Estimates, from a fitted model

For each compound: ML-estimated elastic constant C11 [GPa]; ML-estimated volume per atom [Å³]; ML-estimated formation enthalpy [eV/atom]
Ti₂Fe₂O₇ is 320, 10.65, -2.57
Sm2Ti2Zn2SeS8 is 114, 20.9, -1.62
Ti₀.₀₃Zr₀.₉₇ is 141, 23.2, -0.07
Ru₄CeGe₁₂ is 218, 17.01, -0.35
Mn₀.₈Lu₀.₂ is 142, 15.47, -0.13
F₂ is 6.3, 15.15, -0.22
Pd0.39Rh0.61 is 345, 14.13, 0.01
Zn₄NiY₂Si₂ is 174, 17.23, -0.59
Na4Br3ClO12 is 53, 15.12, -0.73
Nb₀.₅Co₀.₅C₀.₉₅ (#225) is 445, 9.82, -0.27
ErBrO3 is 112, 15.46, -1.80
In₀.₁₈₈Fe₀.₇₅₂O is 236, 11.00, -1.53
BiTlCs₃Cl₆I is 30.5, 37.4, -1.58
BiH2Cl5 is 21.6, 22.9, -0.80
Nb₆SiB₃ is 448, 13.54, -0.69
Sb₀.₀₂Nb₁.₉₈Ca₂O₇ is 259, 12.68, -3.15
VLuAs is 167, 18.36, -0.94
Sr₂Ti₀.₈₅Mn₀.₁₅O₄ is 237, 13.47, -3.29
Fe₀.₃₃Ni₀.₆₇ is 244, 11.31, -0.08
Ni₂Li₂RbF₇ is 121, 11.88, -2.70
Ca2FeMgO3Se is 153, 15.04, -2.52
Al₂Ni₂YC is 226, 13.97, -0.60
Sm2Fe7.5Co9.5 is 197, 13.44, -0.11
NbMnNaO₄ is 189, 12.16, -2.57